Estimates only: a machine-learned model predicted what each named method would give, and no value below is a calculation or measurement. Some random noise has been added.

According to ML-estimated hybrid DFT (HSE06), the binding energy of the complex (neutral defects, energy cost of separating the pair) for interstitial Au neighboring Si-site Zr (Au(i)–Zr(Si)) in zincblende Si0.5Ge0.5 (F-43m, ordered alloy) equals about 2.5 eV.
According to ML-estimated DFT (r2SCAN), the interface segregation energy (lowest-energy interface site minus semiconductor bulk site) for the Mo8P5/Ge(001) interface with Si substituting for Ge (remark: an idealized interface) equals -0.1 eV.
ML-estimated hybrid DFT (HSE06) puts the interstitial detachment energy (cost of moving the added interstitial far from the cluster, all species neutral) for one H atom in an interstitial position attached to a dopant-vacancy complex of composition Se4V in diamond-cubic germanium at 0.51 eV.
The ML-estimated r2SCAN+rVV10 functional places the work of separation (relaxed separated slabs minus the joined interface, per unit area, with the impurity on its preferred side) for the Rh(001)/SiC(10-10) (4H type) interface with a sheet density of 1.3e15 N atoms per cm² (remark: this method failed its lab check) at 2.64 J/m2.
With exchange and correlation described by ML-estimated hybrid DFT (HSE06), the binding energy (positive if they attract) (between neutral defects) for a nitrogen interstitial defect paired with an iron interstitial defect (N_i–Fe_i) in zinc-blende SiGe (F-43m, no. 216, chemically ordered alloy) is about 1.59 eV.
Density functional theory with ML-estimated r2SCAN+rVV10 puts the work of separation after relaxation for a layer of W(110) on a substrate of β-YF3-type YF3(001) with 4.6 atoms/nm² of Cr sandwiched between them (remark: this method failed a lab check: a work of adhesion's change between two substrates) at 1.6 J/m2.
